Machine-learning estimates, not calculations

* ordered Hf<sub>0.5</sub>Zr<sub>0.5</sub>O<sub>2</sub> in Pc, tellurium–carbon defect pair (Te<sub>O</sub>–C<sub>O</sub>), an ordered alloy: surrogate hybrid DFT (HSE06) complex binding energy for Fermi energy at mid-gap (positive means attraction) 1.41 eV
* zinc-blende gallium monophosphide in F-43m, phosphorus-vacancy-assisted migration of phosphorus-site arsenic, q = -2: surrogate DFT (r2SCAN) migration barrier 2.75 eV
* polar orthorhombic hafnium(IV) oxide in Pca2<sub>1</sub>, nickel–lutetium defect pair (Ni<sub>i</sub>–Lu<sub>Hf</sub>): ML-hybrid DFT (HSE06) complex binding energy for (Lu<sub>Hf</sub>–Ni<sub>i</sub>)<sup>×</sup> formed from Lu<sub>Hf</sub>′ + Ni<sub>i</sub><sup>•</sup> (positive means attraction) 0.36 eV
* cubic BAs in F-43m, In on B's site next to Nb on B's site: estimated hybrid DFT (HSE06) (remark: shallow levels aren't counted) charge-state transition level (2+/+) under the CBM 1.33 eV